Estimates for ideal, clean interfaces

Crystal & Theory & Remark & Work of separation [J/m²] \\
\hline
P63/mmc Pt2B(0001) on P-31m Li2ZrF6(20-21) & surrogate r²SCAN+rVV10 & this method failed a lab check: work of separation & 0.28 \\
film of SrTl (110) on ScAl3 (111) & surrogate r²SCAN+rVV10 & - & 1.54 \\
film of Zr5Al3C (0001) on YZn (111) & surrogate r²SCAN+rVV10 & - & 3.37 \\
film of PtS (101) on BaSnO3 (110) & surrogate r²SCAN+rVV10 & - & 1.14 \\